The ML-estimated electron affinity χ associated with PtBr4 is 4.14 electron volts.
ML-estimated highest zone-center phonon frequency [ZnAuF5] = 533 cm⁻¹